Surrogate-model predictions

ML-DFT (r2SCAN) gives V_{Zn}-mediated Ti_{Zn} diffusion in zinc-blende ZnTe (-1 charge state) a migration barrier of 1.42 eV.
surrogate hybrid DFT (HSE06) gives a F–Cl defect pair (F_{i}–Cl_{Si}) in c-elemental silicon (remark: shallow levels aren't counted) an E(+1/+2) - E_VBM of 0.81 eV.
estimated hybrid DFT (HSE06) gives a Na–Ti defect pair (Na_{i}–Ti_{In}) in bixbyite diindium trioxide in Ia-3, No. 206 a binding energy for Fermi level in the middle of the gap (positive = bound) of -0.21 eV.
estimated hybrid DFT (HSE06) predicts that a Sr–Si defect pair (Sr_{Zn}–Si_{Zn}) in cubic zinc monosulfide (remark: shallow levels aren't counted) has an E(0/+2) - E_VBM of 2.41 eV.
ML-estimated hybrid DFT (HSE06) predicts that a Mo–As defect pair (Mo_{Ga}–As_{Ga}) in β-gallium sesquioxide (remark: shallow levels aren't counted) has an E(+1/+2) - E_VBM of 2.58 eV.
ML-hybrid DFT (HSE06) gives Y on Si's site next to a vacancy of N in β-Si3N4 in P63/m a binding energy for neutral defects (positive = bound) of 4.76 eV.
ML-predicted hybrid DFT (HSE06) predicts that a Mn–Lu defect pair (Mn_{i}–Lu_{Hf}) in polar orthorhombic hafnium(IV) oxide in Pca21, No. 29 has a binding energy for neutral defects (positive = bound) of 3.47 eV.
ML-hybrid DFT (HSE06) gives a Se–Cl defect pair (Se_{C}–Cl_{C}) in 4H-carborundum a binding energy for Fermi level at the conduction band minimum (positive = bound) of 0.46 eV.
estimated hybrid DFT (HSE06) predicts that a Cr–In defect pair (Cr_{i}–In_{B}) in h-boron nitride in P63/mmc, No. 194 (remark: shallow levels aren't counted) has an E(0/+1) - E_VBM of 2.93 eV.
ML-predicted hybrid DFT (HSE06) predicts that a Be–Ba defect pair (Be_{Si}–Ba_{Si}) in sinoite (disilicon dinitride oxide) has a binding energy for Ba_{Si}^{+1} + Be_{Si}^{0} -> (Ba_{Si}–Be_{Si})^{+1} (positive = bound) of 2.65 eV.
ML-predicted hybrid DFT (HSE06) gives a Nb–Cu defect pair (Nb_{Ti}–Cu_{Ti}) in tetragonal strontium titanium trioxide a binding energy for Cu_{Ti}^{0} + Nb_{Ti}^{+1} -> (Cu_{Ti}–Nb_{Ti})^{+1} (positive = bound) of 0.05 eV.
surrogate DFT (r2SCAN) predicts that V_{O}-mediated Te_{O} diffusion in rock-salt magnesium monoxide (neutral) has a migration barrier of 4.66 eV.
estimated hybrid DFT (HSE06) gives an O–Cr defect pair (O_{i}–Cr_{i}) in corundum (aluminum(III) oxide) a binding energy for Cr_{i}^{0} + O_{i}^{-2} -> (Cr_{i}–O_{i})^{-2} (positive = bound) of 0.67 eV.
ML-predicted hybrid DFT (HSE06) predicts that a Na–C defect pair (Na_{i}–C_{i}) in 2H-tungsten(IV) sulfide in P63/mmc, No. 194 (remark: shallow levels aren't counted) has an E_CBM - E(+1/+2) of 1.33 eV.
ML-hybrid DFT (HSE06) gives interstitial Mn (Mn_{i}) diffusion in zinc-blende indium monophosphide (neutral) a migration barrier of 0.63 eV.
estimated hybrid DFT (HSE06) predicts that a Li–P defect pair (Li_{i}–P_{Zn}) in wurtzite zinc monoxide has a binding energy for neutral defects (positive = bound) of -0.33 eV.